Surrogate-model predictions

At the ML-r²SCAN+rVV10 level, TiO$_{2}$(110) (brookite type) covered by Al$_{3}$Sc(111) (remark: this method failed a lab check: a work of adhesion's change between two substrates) shows a W$_{sep}$ of 1.6 J m-2.
According to ML-r²SCAN+rVV10, a P6$_{3}$/mmc MnSb(10$\bar{1}$0)/Pm$\bar{3}$m ZrRh$_{3}$(110) junction has a W$_{sep}$ of 3.41 J m-2.
According to ML-r²SCAN+rVV10, rock salt-type CaO(110) covered by Ni(001) (remark: this method failed a lab check: a work of adhesion's change between two substrates) has a W$_{sep}$ of 1.9 J m-2.
At the ML-r²SCAN+rVV10 level, a P4/mmm TiAl(001)/Pnma CaZrO$_{3}$(001) junction (remark: this method failed a lab check: work of separation) shows a W$_{sep}$ of 2.25 J m-2.
At the ML-r²SCAN+rVV10 level, a C2/m Ni$_{3}$Sn$_{4}$(100)/I4$_{1}$/a CaMoO$_{4}$(101) junction (remark: this method failed a lab check: work of separation) shows a W$_{sep}$ of 1.05 J m-2.
At the ML-r²SCAN+rVV10 level, a Pm$\bar{3}$m VTc(110)/Pbcn Mo$_{2}$C(101) junction shows a W$_{sep}$ of 4.81 J m-2.
At the ML-r²SCAN+rVV10 level, an Immm V$_{3}$B$_{4}$(112)/Pmn2$_{1}$ Ag$_{3}$PS$_{4}$(100) junction (remark: this method failed a lab check: work of separation) shows a W$_{sep}$ of 1.75 J m-2.
According to ML-r²SCAN+rVV10, P21 HfZrO4(001) [ferroelectric hafnia (100)] on I-42d SiO2(100) has a W$_{sep}$ of 2.49 J m-2.
At the ML-r²SCAN+rVV10 level, a Cmcm ZrSi$_{2}$(021)/R$\bar{3}$ CaSnO$_{3}$(10$\bar{1}$4) junction (remark: this method failed a lab check: work of separation) shows a W$_{sep}$ of 1.74 J m-2.
According to ML-r²SCAN+rVV10, a Pnnm Zr$_{2}$Se(010)/P$\bar{3}$m1 MgCl$_{2}$(0001) junction (remark: this method failed a lab check: work of separation) has a W$_{sep}$ of 0.46 J m-2.
At the ML-r²SCAN+rVV10 level, a Cmcm Hf$_{3}$AlN(010)/P$\bar{6}$2m Pd$_{2}$Si(0001) junction shows a W$_{sep}$ of 4.33 J m-2.
At the ML-r²SCAN+rVV10 level, P-3m1 Ti2O(01-11) on Fm-3m Au(110) shows a W$_{sep}$ of 3 J m-2.